Estimates, from a fitted model

It is well established that the ML-estimated transverse sound velocity of CsLi0.11S1.89O6 is 1.98 km/s.